Estimated by a model fitted to DFT

We ran ML-HSE06 on Al on B's site next to O on N's site in hexagonal BN and found that its binding energy (positive if they attract) (Fermi level at the valence band's top) is 1.15 eV.